## Ta2CrFeO7 [Cc, No. 9]
ML-r²SCAN+U, with HSE06's ε∞ results
static dielectric constant: 24.3